Estimated by a model fitted to DFT

{"compound": "BeO", "space_group": "P63mc", "system": "Mo_Be-V_Be pair [+2], wurtzite", "method": "ML-r2SCAN", "migration barrier [eV]": 2.88}
{"compound": "GaSb", "space_group": "F-43m", "system": "Ta_i^+3, zinc-blende", "method": "ML-r2SCAN", "diffusion barrier [eV]": 1.45}
{"compound": "rutile GeO2", "system": "C in interstitial configuration, q = -2", "method": "estimated r2SCAN", "activation energy for migration [eV]": 1.76}
{"compound": "La2O3", "space_group": "P-3m1", "system": "+1 state of Re substituting La and migrating via a La vacancy, hexagonal", "method": "estimated r2SCAN", "rate-limiting migration barrier [eV]": 2.2}